Surrogate-model predictions

* 4H-silicon carbide, Ga substituting for Si next to N at an interstitial site: surrogate HSE06 E_bind (Ga(Si)^0 + N(i)^+2 -> (Ga(Si)-N(i))^+2, energy released on pairing) 1.15 eV